Machine-learning estimates, not calculations

Task: estimate the ML-predicted HSE06 result for a N_i interstitial next to interstitial Na in wurtzite GaN.
Answer: binding energy evaluated at the valence band's top -0.73 eV